Estimates for ideal, clean interfaces

BN(110) (F-43m) deposited on MgTe2(110) (Pa-3); estimated r2SCAN+rVV10; work of separation per unit area: 0.35 J m-2
MgF2(100) (P42/mnm) deposited on Ba3P4(100) (Fdd2); estimated r2SCAN+rVV10; work of separation per unit area: 1.04 J m-2
TaNi3(001) (Pmmn) deposited on Ti(0001) (P63/mmc); estimated r2SCAN+rVV10; work of separation per unit area: 5.09 J m-2
BeTe(110) (F-43m) deposited on SrNb2O6(010) (P21/c); estimated r2SCAN+rVV10; work of separation per unit area: 0.8 J m-2
Fm-3m Ca(100) on Pnma ThS2(100); estimated r2SCAN+rVV10 (remark: this method failed a lab check: work of separation); work of separation per unit area: 1.69 J m-2
BaF2(111) (Fm-3m) deposited on GeTe(11-20) (R3m); estimated r2SCAN+rVV10; work of separation per unit area: 0.25 J m-2
SiC(111)B (F-43m) deposited on AlGaN2(010) (Pmc21) [wurtzite (10-10)]; estimated r2SCAN+rVV10; work of separation per unit area: 3 J m-2
CuAl2(211) (I4/mcm) deposited on Zr2InN(0001) (P63/mmc); estimated r2SCAN+rVV10; work of separation per unit area: 3.66 J m-2
PdGe(011) (Pnma) deposited on Ni2Si(100) (Pnma); estimated r2SCAN+rVV10; work of separation per unit area: 2.78 J m-2
LaMg(110) (Pm-3m) deposited on Zn2PN3(100) (Cmc21); estimated r2SCAN+rVV10 (remark: this method failed a lab check: work of separation); work of separation per unit area: 1.96 J m-2
TaS2(0001) (P63/mmc) deposited on BaZrO3(100) (Pm-3m); estimated r2SCAN+rVV10 (remark: this method failed a lab check: work of separation); work of separation per unit area: 0.62 J m-2
YOF(0001) (R-3m) deposited on Y2Si2O7(110) (C2/m); estimated r2SCAN+rVV10; work of separation per unit area: 1.28 J m-2
NbGe2(10-10) (P6222) deposited on SrCN2(11-20) (R-3m); estimated r2SCAN+rVV10 (remark: this method failed a lab check: work of separation); work of separation per unit area: 1.03 J m-2
NdHg(110) (Pm-3m) deposited on TiGa3(112) (I4/mmm); estimated r2SCAN+rVV10; work of separation per unit area: 2.08 J m-2
YGe3(010) (Cmcm) deposited on YPd3(100) (Pm-3m); estimated r2SCAN+rVV10; work of separation per unit area: 3.45 J m-2
F-43m InP(110) on F-43m GaSb(110); estimated r2SCAN+rVV10; work of separation per unit area: 1.51 J m-2
VB(001) (Cmcm) deposited on NbN(10-11) (P-6m2); estimated r2SCAN+rVV10; work of separation per unit area: 7.13 J m-2
Rh(111) (Fm-3m) deposited on HfMo2(111) (Fd-3m); estimated r2SCAN+rVV10; work of separation per unit area: 6.02 J m-2
NiB(111) (Cmcm) deposited on ZrO2(001) (P42/nmc); estimated r2SCAN+rVV10 (remark: this method failed a lab check: work of separation); work of separation per unit area: 0.84 J m-2
Pm-3m VRh3(111) on P6/mmm TiB2(0001); estimated r2SCAN+rVV10; work of separation per unit area: 5.92 J m-2
HfO2(10-1) (P21/c) deposited on BaAu2O4(110) (I41/a); estimated r2SCAN+rVV10; work of separation per unit area: 1.39 J m-2
WN(10-10) (P-6m2) deposited on K2Te(111) (Fm-3m); estimated r2SCAN+rVV10 (remark: this method failed a lab check: work of separation); work of separation per unit area: 0.38 J m-2
Ir2Si(010) (Pnma) deposited on B6As(10-11) (R-3m); estimated r2SCAN+rVV10 (remark: this method failed a lab check: work of separation); work of separation per unit area: 3.73 J m-2
P63/mmc Dy(0001) on Pnma Nb2C(201); estimated r2SCAN+rVV10; work of separation per unit area: 3.56 J m-2